Estimates, from a fitted model

# ML-estimated thermal conductivity [W m⁻¹ K⁻¹]; ML-estimated Hill shear modulus [GPa]; ML-estimated volume per atom [Å³/atom]; ML-estimated enthalpy of formation from the elements [eV/atom]
Sr2SnSe4 (Ama2): 0.90, 17.0, 30, -1.5
Cs₄Se₄Sn: 0.501, 6.1, 41, -1.2
BaSi₃Pd₀.₉₉Pt₀.₀₁: 22.8, 47.0, 19.9, -0.53
BBa₂O₁₇Te₆ (I4/m, no. 87): 1.02, 22.4, 15.4, -1.7
Na2SnF6: 3.46, 16.9, 14.2, -2.9
B₂O₇Si₂: 8.4, 61, 10.9, -2.9
GaTe₄Tl₅: 0.417, 12.1, 32, -0.33
Ir₄N₃O₁₇Pr₄V₃: 2.32, 49.9, 13.2, -2.1
TaFeTe5 (Cmcm): 2.83, 19.4, 26, -0.27
MnSbTm: 3.90, 39.0, 22, -0.71
Ho₁.₉₅Ni₀.₀₅O₃ (Ia3̄, no. 206): 7.3, 68, 14.7, -3.9
Ge2H6Te: 4.00, 6.6, 16.6, 0.08
Mo0.54W0.46Se2: 24.5, 35.7, 20, -0.72
SbAg3S4: 0.487, 11.7, 24, -0.17
Cl₄Er₂O₉: 1.93, 15.7, 16.1, -1.2
Ba5Sn2As6: 0.96, 21.8, 32, -1.0
Cl₆Hg₆PbSb₄: 0.93, 11.3, 28, -0.58
BaHg₂Sb₂ (P3̄m1, no. 164): 1.05, 17.2, 31, -0.50
Pb₀.₂₁Sn₀.₇₉S: 0.62, 21.1, 25, -0.50
AuPd₂Sb₂: 18.5, 22.8, 19.3, -0.35
GaP₂: 7.5, 49.5, 18.9, -0.36
CsAsMg: 2.30, 16.3, 31, -0.8
CoSbY: 2.45, 52, 20, -0.76
CS₃Sr: 1.01, 14.7, 22, -1.1
Ba9Zn7Br2O15: 1.24, 30.9, 18.3, -2.4
MnRb₅Sb₃Te₈: 0.51, 8.8, 39, -0.67
Eu₁₃La₃O₂₄: 3.19, 56, 15.5, -3.5
Ca0.71Sr0.29F2 (Fm-3m): 4.22, 39.1, 14.4, -4.2
Er₂O₇Zr₂: 1.89, 93, 13.0, -3.8
GeS₂Se₂Sr₂: 1.08, 19.4, 27, -1.6
BiCoS: 3.30, 52, 18.3, -0.31
CsPrTe₂: 1.22, 15.7, 41, -1.6